# Machine-learning estimates for materials that may not exist (not first-principles results)

With ML-r²SCAN+rVV10, we obtain for Pm-3m TbZn(110) on P-3m1 BaMg2Sb2(0001), fit 3 (remark: this method failed a lab check) a separation work of 1.32 J m⁻².
With ML-r²SCAN+rVV10, we obtain for bilayer FeIn₂S₄ (space group 186) (remark: this method failed a lab check) an interfacial work of separation of 0.318 J m⁻².
With ML-r²SCAN, we obtain for GdYAg2Te4 (Cmm2) a CBM effective mass of 0.81 mₑ.
With ML-r²SCAN, we obtain for the Ta₆W₃Re(102) surface (#11) a work function Φ of 4.73 eV.
With ML-r²SCAN, we obtain for MoSi₃ (#12) a bulk modulus of 176 GPa.
With an ML model of a learned potential, we obtain for amorphous 57SiO₂-43TiO₂ (mol%) a density ρ of 2.80 g/cm^3.
Calculations on ZnMoF₆ (#12) with ML-r²SCAN+U yield an enthalpy of formation of -2.68 eV atom⁻¹.
Calculations on a SiGe (110)/Ta₂C (011̄1) stack, coincidence cell 2 with ML-r²SCAN+rVV10 (remark: this method failed a lab check) yield a separation work of 2.76 J m⁻².
Calculations on amorphous Ti58La22Sr20 oxide with an ML model of a learned potential yield a density ρ of 4.80 g/cm^3.
Calculations on amorphous ZrO₂ with an Ir₃Sb overlayer with ML-r²SCAN (remark: a learned potential made the glass) yield an unrelaxed work of separation of 0.63 J m⁻².
Calculations on the (102) surface of LaCuAs2 (P4/nmm) with ML-RPBE yield a RPBE adsorption energy of O of -0.60 eV.
Calculations on the (001) surface of BaY2Bi2P (P4/mmm) with ML-r²SCAN+rVV10 yield an E_surf of 0.49 J m⁻².